Values estimated by a neural network for possibly hypothetical materials.

Calculations on the SrHfO$_3$/BaZr$_x$Sn$_{1-x}$O$_3$ (x = 0.5) heterojunction on a (001) SrHfO$_3$ substrate with an ML model of a dielectric-dependent hybrid + spin-orbit coupling (remark: this method failed a lab check) yield a VBO (first layer − the second layer) of 0.03 eV.